# Output of a DFT surrogate for possibly hypothetical materials (not simulated directly)

| Crystal | Symmetry | Case | Theory | Remark | Result |
|---|---|---|---|---|---|
| TiTe$_2$PdSe$_2$ | No. 10 | (001) facet | ML-r2SCAN+rVV10 | - | work function 5.2 eV |
| Zn2InO2(BO3) | Pbam | - | ML-DFT (r2SCAN) | - | mean electron effective mass 0.3 electron masses |
| a-Hf$_{0.55}$Al$_{0.45}$O$_{1.31}$N$_{0.31}$ | - | - | ML-DFT (r2SCAN) | a learned potential made the glass | static dielectric constant 16 |
| HgAg$_2$GeSe$_2$S$_2$ | No. 5 | (20-1) facet | ML-r2SCAN+rVV10 | - | ionization potential 5.6 eV |
| body-centered cubic niobium | - | single palladium impurity atom | ML-DFT (r2SCAN) | - | heat of solution from its element -0.9 eV |
| In$_{24}$GaFe$_3$Mn$_4$La$_6$Ca | No. 146 | - | ML-hybrid DFT (HSE06) | - | formation energy -0.4 eV per atom |
| chalcopyrite CaGeN$_2$ | - | Tm replacing Ca | ML-hybrid DFT (HSE06) | further charges may be stable; 4f levels left out | transition level above valence band (+1/0) 3.7 eV |
| TiCuLa$_2$ | No. 11 | - | ML-DFT (r2SCAN) | - | plasma frequency 2.3 eV |
| amorphous Hf75Cu25 oxide | - | - | ML-r2SCAN+rVV10 | a learned potential made the glass | density 9.0 g/cm³ |
| BiLaTe | No. 129 | (001) facet | ML-DFT (r2SCAN) | - | surface energy 0.4 J/m² |
| Ag$_5$In$_2$ | No. 127 | - | ML-DFT (r2SCAN) | - | plasma frequency 6.9 eV |
| SbB$_7$O$_{12}$ | No. 2 | neutral vacancy on the O sublattice, O-rich limit | ML-DFT (r2SCAN) | - | formation energy 5.3 eV |
| Pn-3m SiC2N4(100) on Pmn21 Cu2CdSiS4(010) | - | - | ML-r2SCAN+rVV10 with HSE06 band edges | - | valence offset (film less substrate) -1.6 eV |
| amorphous Fe84P14Mg2 | - | - | ML-DFT (r2SCAN) | a learned potential made the glass | density 7.1 g/cm³ |
| Ga$_3$CuPd | No. 221 | (110) facet | an ML model of the study of adsorption in HSE06+D4 (starting from r2SCAN's structures) | - | adsorption energy of S by HSE06+D4 -1.1 eV |
| GaSb–In$_{0.0625}$Al$_{0.8125}$Ga$_{0.125}$As$_{0.1875}$Sb$_{0.8125}$ heterointerface, pseudomorphic on GaP(001) | - | - | ML-HSE06 + spin-orbit coupling | this method failed a lab check | hole barrier from the first layer into the second 0.5 eV |
| In$_{0.1875}$Al$_{0.25}$Ga$_{0.5625}$As–Al$_{0.5625}$Ga$_{0.4375}$As$_{0.9375}$Sb$_{0.0625}$ heterointerface, pseudomorphic on Si(001) | - | - | ML-HSE06 + spin-orbit coupling | this method failed a lab check | hole barrier from the first layer into the second 0.1 eV |
| Rh$_4$CoNb$_5$Y | No. 2 | - | ML-DFT (r2SCAN) | - | plasma frequency 2.8 eV |
| PdPu | No. 63 | (130) facet | ML-DFT (r2SCAN) | - | work function 3.1 eV |
| AlGaN$_2$ (010) [wurtzite (10-10)]/AgGaSe$_2$ (103) | - | - | ML-r2SCAN+rVV10 with HSE06 band edges | - | valence offset (film less substrate) -1.3 eV |
| C$_8$H$_{10}$Cl$_3$PSn | No. 9 | - | ML-r2SCAN+rVV10 | - | mean electron effective mass 3 electron masses |
| Cu$_4$Ru | No. 148 | (2-1-13) facet | ML-DFT (r2SCAN) | - | surface energy 1.8 J/m² |
| Sn$_5$CaSe$_6$ | No. 12 | - | ML-r2SCAN+rVV10 | - | shear modulus 30 GPa |
| Cu$_4$In$_2$Al$_7$GeO$_{19}$ | No. 156 | - | ML-hybrid DFT (HSE06) | - | estimated band gap 0.2 eV |